Machine-learning estimates, not calculations

A complex of substitutional Nb on the Al site and a single Cl interstitial at nearest-neighbour separation in wurtzite AlN was studied in surrogate HSE06, where its binding energy of the complex formed via Nb_Al(0) + Cl_i(-1) → Nb_Al–Cl_i(-1) equals 1.14 eV.
The In_Hf-Co_i complex in monoclinic HfO2 was studied in estimated HSE06 (remark: shallow levels aren't counted), where its energy of the +1/0 transition above the valence band top equals 3.1 eV.
Within ML-estimated HSE06, Si-site As with an adjacent Si vacancy in charge state -1 in 3C-SiC is found to have a migration barrier of 4.15 eV.
The K_i-Li_i complex in monoclinic ZrO2 was studied in ML-estimated HSE06, where its defect-pair binding energy for K_i(+1) + Li_i(+1) → K_i–Li_i(+2) equals -0.01 eV.
Within surrogate HSE06, the Nb_Al-Zn_Al complex in α-Al2O3 (remark: shallow levels aren't counted) is found to have a ε(+2/+1) referenced to the valence band edge of 0.11 eV.
Within estimated r2SCAN, mobile interstitial Ta [+3] in ZrSiO4 (I41/amd) (zircon-type) is found to have a rate-limiting migration barrier of 0.59 eV.
Within ML-estimated DFT-HSE06, migration of the vanadium interstitial in diamond-cubic C (Fd-3m, #227) (q = +3) is found to have a migration barrier of 1.54 eV.
Within ML-estimated HSE06, a single Ga vacancy immediately neighbouring one Cd atom in place of a host Ga atom in β-Ga2O3 (remark: shallow levels aren't counted) is found to have a position of the 0/-2 level above the VBM of 1.88 eV.
Within ML-predicted HSE06, O at an interstitial site and a single C atom replacing O on neighbouring sites in α-quartz SiO2 (P3221) (remark: shallow levels aren't counted) is found to have a transition level above valence band (-2/-4) of 7.21 eV.